Estimates, from a fitted model

ML-estimated atomic volume [Å³ per atom]:
MgH6O3F3 8.39
Nb3AsBr6 25.0
Cr0.6La1.4PrSbO6 14.76
CoH6C5NO5 9.98
Tl4BaP5ClO15 16.70
K2ZnH12Pt2I12O6 23.1
CuBeLiF5 11.00
Ti3Dy4S4 19.49
SmBNi3 12.76
Zn2Se3O8 13.90
BiSbF8 15.17
Ag2K2TeO5 16.11
CsBeAsSe4 29.1
CaAlHSiO4 11.20
KBiSe1.2S0.8 28.9
Os4ScZr6 19.02